Every entry in this file is a machine-learned estimate of what the listed functional would return, not a calculated or measured result. Some random noise has been added.

Density functional theory with estimated DFT-r2SCAN puts the work of separation (relaxed, with the impurity staying on whichever surface gives the lower energy) for the platinum (111)/B-terminated rhenium diboride (0001) interface with 1.00 ML of S (remark: not checked against measurements) at 0.7 J m-2.
With estimated r²SCAN+rVV10, the work of separation after relaxation for thallium (0001) on Zr-terminated zirconium tin carbide (0001) with 8.7 atoms of N per square nanometre between them (remark: this method has passed no lab check, and failed one on pairs that react) is about 0.6 J m-2.
Next is copper (001) in contact with niobium carbide (110) across an interface containing 9.7e14 atoms/cm² of B (remark: this method has passed no lab check, and failed one on pairs that react), where estimated r²SCAN+rVV10 puts the work of separation after relaxation at 2.9 J m-2.
If you need the interfacial work of separation (both surfaces relaxed, impurity retained by the one that binds it more strongly) for tantalum (110)/yttrium oxyfluoride (0001) with N at 0.62 monolayer coverage between film and substrate (remark: not checked against measurements), estimated DFT-r2SCAN gives 0.3 J m-2.
